triclinic Sr₄In₄SiAg₂As₂Se₆ in P1, No. 1 by ML-r2SCAN + SOC -> valence spin splitting 6.93 meV
Ir2InP in Pmmn by ML-r2SCAN -> reflectance (550 nm) 47.9 %
Fe6Ru7Ga in R-3 by ML-r2SCAN -> mean interband ε2 from 800 to 2500 nm 70.7
orthorhombic Sn(OH)Br in Pnma, No. 62 by ML-r2SCAN+rVV10 shifted to the HSE06 gap -> birefringence at 589 nm 0.162